Estimates for ideal, clean interfaces

Pmn2₁ tungsten ditelluride (001) on P6₃/mmc lutetium(101̄1) by estimated r2SCAN+rVV10 → work of separation 1.96 J/m²